Machine-learning estimates, not calculations

hexagonal YB2(10-10) on an orthorhombic Ni3B(001) substrate was studied in estimated r2SCAN+rVV10, where its interfacial work of separation equals 5.3 J m-2.
B2 LiTl(100) on a CrSi2-type NbGe2(10-11) substrate was studied in estimated r2SCAN+rVV10, where its interfacial work of separation equals 1.6 J m-2.
Ti(0001) in contact with TiB(101) was studied in estimated r2SCAN+rVV10 (remark: this method has passed no lab check, and failed one on pairs that react), where its interfacial work of separation equals 5.2 J m-2.
Within estimated r2SCAN+rVV10, hexagonal WC(10-10) on a rhombohedral LiRhO2(10-14) substrate (remark: this method failed a lab check: work of separation) is found to have an interfacial work of separation of 2.9 J m-2.
Within estimated r2SCAN+rVV10, CaCu5-type YCo5(10-10) on an orthorhombic NbB(001) substrate is found to have an interfacial work of separation of 5 J m-2.
Within estimated r2SCAN+rVV10, hexagonal Hf(10-10) on a t-ZrO2(101) substrate (remark: this method failed a lab check: work of separation) is found to have an interfacial work of separation of 2.3 J m-2.
Within estimated r2SCAN+rVV10, cubic InAs(110) on a zinc-blende BN(110) substrate is found to have an interfacial work of separation of 0.5 J m-2.
Within estimated r2SCAN+rVV10, cubic KMgF3(100) on a kesterite-type Cu2ZnGeTe4(001) substrate is found to have an interfacial work of separation of 0.4 J m-2.
α-Ti3SiC2(0001) on a monoclinic Pt6Si5(001) substrate was studied in estimated r2SCAN+rVV10, where its interfacial work of separation equals 4.7 J m-2.
cubic SrO(100) on a cubic NbRuSb(110) substrate was studied in estimated r2SCAN+rVV10, where its interfacial work of separation equals 1.1 J m-2.
hexagonal BaAgP(10-12) on a monoclinic As2Se3(010) substrate was studied in estimated r2SCAN+rVV10, where its interfacial work of separation equals 0.9 J m-2.
Within estimated r2SCAN+rVV10, orthorhombic NiGe(001) on a K2NiF4-type Ba2ZrS4(001) substrate (remark: this method failed a lab check: work of separation) is found to have an interfacial work of separation of 0.8 J m-2.
α-Co2Si(100) on a rhombohedral GeTe(11-20) substrate was studied in estimated r2SCAN+rVV10 (remark: this method failed a lab check: work of separation), where its interfacial work of separation equals 2.9 J m-2.
orthorhombic TiSi(210) on an A15 Cr3Si(100) substrate was studied in estimated r2SCAN+rVV10, where its interfacial work of separation equals 3.6 J m-2.
Within estimated r2SCAN+rVV10, Pm-3m NdZn(100) on I-42m Cu2ZnGeS4(001) (remark: this method failed a lab check: work of separation) is found to have an interfacial work of separation of 2.7 J m-2.
Within estimated r2SCAN+rVV10, P6222 NbSi2(10-10) on F-43m ZnS(110) (remark: this method failed a lab check: work of separation) is found to have an interfacial work of separation of 1.3 J m-2.
Within estimated r2SCAN+rVV10, F-43m BP(100) on Pnma GeSe(100) is found to have an interfacial work of separation of 1.6 J m-2.
hexagonal close-packed Os(10-11) on a monoclinic Te2O5(001) substrate was studied in estimated r2SCAN+rVV10 (remark: this method failed a lab check: work of separation), where its interfacial work of separation equals 1.7 J m-2.
Within estimated r2SCAN+rVV10, α-GaF3(10-14) on a trigonal GeO2(01-11) substrate is found to have an interfacial work of separation of 1.4 J m-2.
Fe(110) in contact with V2O5(001) was studied in estimated r2SCAN+rVV10 (remark: this method failed a lab check: a work of adhesion's change between two substrates), where its interfacial work of separation equals 1.6 J m-2.
Within estimated r2SCAN+rVV10, orthorhombic BaZnF4(010) on a rhombohedral RbNdS2(10-14) substrate is found to have an interfacial work of separation of 0.7 J m-2.
Pb(001) in contact with HfSiO4(100) was studied in estimated r2SCAN+rVV10 (remark: this method failed a lab check: a work of adhesion's change between two substrates), where its interfacial work of separation equals 0.4 J m-2.
rhombohedral CaPtF6(01-12) on a rhombohedral CuInO2(01-12) substrate was studied in estimated r2SCAN+rVV10, where its interfacial work of separation equals 0.7 J m-2.
Within estimated r2SCAN+rVV10, cubic YPt3(100) on a cotunnite-type BaH2(100) substrate (remark: this method failed a lab check: work of separation) is found to have an interfacial work of separation of 2.4 J m-2.